Estimates, from a fitted model

For each compound: ML-estimated highest phonon frequency [cm⁻¹]; ML-estimated thermal conductivity [W/(m K)]; ML-estimated modulus of elasticity [GPa]; ML-estimated θ_D [K]
Eu3Gd2O6 423 2.2 140 340
Cs2Ru0.8Bi0.2O3 743 0.9 38 187
Ca3Hg3Au3C6N8 1871 1.8 35 179
Bi2MnMgO6 669 1.9 150 357
K3GeI3Br4 241 0.40 14 123
In0.24Ga0.76N 705 34 230 548
NbBi 212 4.8 120 225
Tl3Ru2Cl9 (No. 62) 352 0.64 22 142
RbNiC2 1966 5.6 41 234
Sr2Fe0.74Ni0.25S0.9O5.92Se0.08 1086 2.0 90 385
K0.32Na3.68CdP2 336 1.7 33 267
InNi2AsO6 789 6.1 180 491
Lu2MnTe4 179 1.6 48 170
VFeCrO7 1010 2.7 68 371
HoNbTe4 (No. 225) 226 1.1 56 179
Na2ReH9 1998 2.4 32 330
Na2Sr3Ta2Bi6O18 753 0.9 110 298
RbAgGe2 330 1.1 28 161
boron monoselenide 1045 80 90 341
K2Zn(TeO4)2 816 1.9 79 332
NiTe2Br (P21/c) 233 4.7 44 181
LaTaSeO6 (No. 2) 919 2.0 100 321
Cd3Li2 284 61 49 225
LiH3S2O6 2337 1.4 30 337